Surrogate-model predictions

With ML-predicted r2SCAN+rVV10, we obtain for Ni₃S₂(101̄1) (R32) on NbB(010) (Cmcm) a work of separation W_sep of 3.47 J/m2. Calculations on P63/mmc K3P(0001) on Fm-3m ZrO2(111) with ML-predicted r2SCAN+rVV10 yield a work of separation W_sep of 0.45 J/m2. Calculations on Fm-3m MgS(100) on Fm-3m KBr(100) with ML-predicted r2SCAN+rVV10 yield a work of separation W_sep of 0.24 J/m2. With ML-predicted r2SCAN+rVV10, we obtain for Li₂S(110) (Fm3̄m) on NbFeSb(110) (F4̄3m) a work of separation W_sep of 1.44 J/m2. With ML-predicted r2SCAN+rVV10, we obtain for In(101) (I4/mmm) on SrPd₂(100) (Fd3̄m) a work of separation W_sep of 2.22 J/m2. With ML-predicted r2SCAN+rVV10, we obtain for Re(101̄0) (P6₃/mmc) on Ti₆O(101̄0) (P3̄1c) a work of separation W_sep of 4.96 J/m2. Calculations on HfS₃(001) (P2₁/m) on Na₃OCl(110) (Pm3̄m) with ML-predicted r2SCAN+rVV10 yield a work of separation W_sep of 0.39 J/m2. With ML-predicted r2SCAN+rVV10, we obtain for VNi₃(112) (I4/mmm) on TmAu(111) (Pm3̄m) a work of separation W_sep of 3.28 J/m2.